Neural-network predictions for materials that may not exist (not simulated directly):

Formula	Symmetry	Method	E_f [eV atom⁻¹]
orthorhombic Ti2CuNiSb2	#46	ML-r²SCAN	-0.45
Ba4La2V6SO24	P21/c	ML-r²SCAN	-2.97
cubic CsSrSbO3	#198	ML-r²SCAN	-2.11
MnAu2	P6222	ML-r²SCAN	-0.25
monoclinic NaSbSeS	#9	ML-r2SCAN+rVV10	-0.74
rhombohedral GeSb3Se6	#146	ML-r2SCAN+rVV10	-0.17
orthorhombic Sr5Ga2	#72	ML-r²SCAN	-0.28
orthorhombic Ba8Hf3Sb4O24	#65	ML-r²SCAN	-2.91